| formula | space group | theory | remark | result |
|---|---|---|---|---|
| melt-quenched amorphous Zn0.89Sr0.11O0.53N0.31 | - | ML-r²SCAN | a learned potential made the glass | static dielectric constant 13.9 |
| Ag2Sb3S4 | R-3m | ML-r2SCAN+rVV10 | - | estimated band gap 0.00 eV |
| KBiPt2O4 | P4/nmm | ML-r²SCAN | - | estimated band gap 0.36 eV |
| melt-quenched amorphous Se63Lu37 | - | ML-r2SCAN+rVV10 | a learned potential made the glass | Young's modulus 50.6 GPa |